Neural-network predictions for materials that may not exist (not calculations)

* trigonal NaGdTe2 (sodium gadolinium telluride) (P3m1), (01-12) surface plane: ML-DFT (r2SCAN) surface formation energy 0.33 J/m²
* Sc4Al8In4Au (Immm): ML-DFT (r2SCAN) K0 84 GPa
* film of trigonal hafnium disulfide (0001) on cubic aluminum arsenide (110): ML-r2SCAN+rVV10 with HSE06 band edges valence band offset ΔEv (positive if lower in AlAs) -1.01 eV
* C4H5N3I2 (P1): ML-HSE06+D3 ΔEf 0.01 eV atom⁻¹
* TmPO4 (I41/amd), at 300 K: ML-DFT (r2SCAN) κ_lat without phonon-isotope scattering 16.8 W/m·K
* orthorhombic PdF4 (palladium fluoride) (Fdd2), S at the F position (S_F): ML-r2SCAN with HSE06 band edges (remark: further charges may be stable) (0/1−) CTL above the VBM 2.87 eV
* glassy gallium-selenium-sulfur (24 at.% Ga, 18 at.% Se and 58 at.% S): ML-r2SCAN+rVV10 (remark: a learned potential made the glass) elastic modulus (E) 21.3 GPa
* tetragonal SrAl2Te4 (strontium aluminum telluride) (I422): ML-r2SCAN+rVV10 ΔEf -1.00 eV atom⁻¹
* β-Ga0.5Al1.5O3/β-Al1.25In0.25Ga0.5O3 interface, pseudomorphic on β-AlIn0.25Ga0.75O3(−201): an ML model of a dielectric-dependent hybrid + SOC (remark: this method failed a lab check) valence band offset ΔEv (positive if lower in β-Al1.25In0.25Ga0.5O3) -0.28 eV
* Pd3Sn/c-BN(001) interface: ML-DFT (r2SCAN) interface energy per unit area 4.95 J/m²
* orthorhombic Fe-Sn-W compound Fe10Sn21W (Imma): ML-DFT (r2SCAN) shear modulus of elasticity 37.6 GPa
* film of orthorhombic AgCu2PS4(010) on cubic spinel zinc thioaluminate (100): ML-r2SCAN+rVV10 with HSE06 band edges valence band offset ΔEv (positive if lower in ZnAl2S4) 1.41 eV
* tetragonal Ba2TiO4 (barium titanium oxide) (I4/mmm): ML-r2SCAN0 (remark: without LO-TO splitting) highest optical phonon frequency at Γ 508 cm⁻¹
* trigonal Ta-Ti-Cr compound Ta12Ti2Cr (P3112), (2-1-14) surface plane: ML-DFT (r2SCAN) surface formation energy 2.64 J/m²
* orthorhombic CaGa2Se4 (calcium gallium selenide) (Fddd), Fe at the Ga position (Fe_Ga): ML-r2SCAN with HSE06 band edges (remark: further charges may be stable) (0/1−) CTL above the VBM 1.64 eV
* monolayer SnS on Pt3Sn(111): ML-r2SCAN+rVV10 work of adhesion W_adh for rigid separation 1.67 J/m²